Values estimated by a neural network for possibly hypothetical materials (not simulated directly)

Calculations on a (112) slab of YHf8Al3 [#123] with ML-RPBE yield a RPBE adsorption energy of COOH of -2.50 eV.
Calculations on a-Si–Ge–W–O (16.5 at.% Si, 10.5 at.% Ge, 4.8 at.% W and 68.3 at.% O) with ML-r²SCAN+rVV10 (remark: a learned potential made the glass) yield a formation energy per atom of -2.42 eV/atom.
With ML-r²SCAN+rVV10 with HSE06 band edges, we obtain for hexagonal Cr2AlC (0001) deposited on rhombohedral InGaZnO4 (11-20) (remark: this method failed a lab check) an n-type SBH of -0.09 eV.
Calculations on a-Zr0.8Mg0.2O1.8/MoS2 monolayer with ML-r²SCAN with hybrid band edges (remark: a learned potential made the glass; this method failed a lab check) yield an electron injection barrier of 2.27 eV.
With ML-r2SCAN, we obtain for a (010) slab of Cu5AsO4 [#58] (from the bulk band edges) an ionisation energy of 5.15 eV.
Calculations on BaEu2V2O8 [R-3m] (at 300 K) with ML-r²SCAN+U yield a kL (no isotope scattering) of 1.50 W/(m·K).
Calculations on the (100) surface of BaAu2SbSe4 [I222] with ML-PBEsol yield a WF of 4.84 eV.
Calculations on a neutral vacant Ga site in V4NGa2 [#189] (at the Ga-rich extreme) with ML-r2SCAN yield an E_f of 2.46 eV.
With ML-r²SCAN+rVV10, we obtain for a-Al–Nb–Hf–Si–O (15.9 at.% Al, 12.5 at.% Nb, 3.4 at.% Hf, 2 at.% Si and 66.1 at.% O) (remark: a learned potential made the glass) a tensile modulus of 111 GPa.
With ML-r²SCAN+rVV10, we obtain for Mg3GeSb6Te4Se9 [I-42m] a me* of 0.216 m₀.
With ML-r2SCAN, we obtain for HgCd2(TaO4)2 [#82] an average lattice thermal conductivity κL at 300 K without isotope scattering (Boltzmann transport equation, r2SCAN) of 1.53 W/(m·K).
Calculations on Na8Ca6ZnCu5Ag2 [#8] with ML-r2SCAN yield an ωp of 3.59 eV.
With ML-r²SCAN+U and HSE06, we obtain for NaTaTe2 [#64] an electronic part of the relative permittivity (εel) of 11.3.
With ML-r²SCAN, quasi-harmonic to first order, we obtain for BaZrSi2O7 [#136] an αV/3 at 300 K (r2SCAN) of 3.7 10⁻⁶/K.
Calculations on the (101) surface of Zr2Ni3Al [P4/nmm] with ML-r2SCAN yield a WF of 3.67 eV.
With ML-r²SCAN+U+rVV10, we obtain for CaCu6S8 [#12] an incompressibility of 65 GPa.